| Compound | Space group | System | Method | Remark | Result |
|---|---|---|---|---|---|
| orthorhombic Ba$_{2}$SrAl$_{2}$N$_{4}$ | Pnna, #52 | - | ML-DFT (r2SCAN) | - | average electron effective mass 0.57 mₑ |
| tetragonal Zr$_{2}$Ni | I4/mmm, #139 | - | ML-r2SCAN+rVV10 | - | G 46.9 GPa |
| monoclinic Fr$_{4}$Te$_{2}$Se$_{3}$S (0 2 1) surface | Pm, #6 | - | ML-r2SCAN+rVV10 | - | surface energy per unit area 0.26 J/m^2 |
| junction between In$_{0.5}$Ga$_{0.5}$As and In$_{0.9375}$Ga$_{0.0625}$As$_{0.1875}$P$_{0.8125}$, pseudomorphic on GaAs$_{0.375}$Sb$_{0.625}$(001) | - | - | ML-HSE06 + SOC | this method failed a lab check | valence-band edge of In$_{0.5}$Ga$_{0.5}$As above that of In$_{0.9375}$Ga$_{0.0625}$As$_{0.1875}$P$_{0.8125}$ 0.33 eV |
| rutile-type RuO$_{2}$(110) contact to trigonal La$_{2}$O$_{3}$(0001) | - | - | ML-r2SCAN+rVV10 with HSE06 band edges | this method failed a lab check | n-SBH 3.59 eV |
| triclinic K$_{2}$Rb$_{3}$Mn$_{3}$Mo$_{3}$Se$_{4}$S$_{6}$ | P1, #1 | at T = 300 K | ML-DFT (r2SCAN) | - | phonon thermal conductivity of the isotopically pure crystal 0.63 W m-1 K-1 |
| junction between In$_{0.5}$Ga$_{0.5}$As and In$_{0.125}$Al$_{0.375}$Ga$_{0.5}$As, pseudomorphic on GaAs$_{0.375}$P$_{0.625}$(001) | - | - | ML-HSE06 + SOC | this method failed a lab check | valence-band edge of In$_{0.5}$Ga$_{0.5}$As above that of In$_{0.125}$Al$_{0.375}$Ga$_{0.5}$As 0.33 eV |
| monoclinic CdGa$_{2}$I$_{2}$Br$_{2}$ (1 0 1) surface | C2/m, #12 | - | ML-r2SCAN+rVV10 | - | surface energy per unit area 0.19 J/m^2 |
| hexagonal hafnium | P6$_{3}$/mmc, #194 | dilute Co impurity | ML-DFT (r2SCAN) | - | enthalpy of solution from the pure element 1.07 eV |
| monoclinic RbLiGeS$_{2}$ | C2/m, #12 | - | ML-hybrid DFT (HSE06) | - | estimated band gap 2.45 eV |
| amorphous P25Al11Sb14Se50 | - | - | ML-DFT (r2SCAN) | a learned potential made the glass | low-frequency dielectric constant 15.5 |
| P-62m Pt2Ge(10-11) on Pnma GdAlO3(001) | - | - | ML-r2SCAN+rVV10 with HSE06 band edges | this method failed a lab check; 4f levels left out | n-SBH 3.72 eV |
| monoclinic BiGaTeSe$_{2}$ | P2$_{1}$/m, #11 | F$_{\mathrm{Se}}$ center | ML-hybrid DFT (HSE06) | further charges may be stable | donor level (+1/0) above E$_{v}$ 1.23 eV |
| monoclinic V$_{16}$O$_{31}$ | Cm, #8 | - | ML-r2SCAN+U | - | G 83 GPa |
| ReO$_{3}$/Ge(111) interface | - | - | ML-r2SCAN with HSE06 band edges | this method failed a lab check | n-SBH 0.47 eV |
| amorphous Ge$_{15}$S$_{85}$ | - | - | ML-hybrid DFT (HSE06) | a learned potential made the glass | estimated band gap (tail states excluded) 3.22 eV |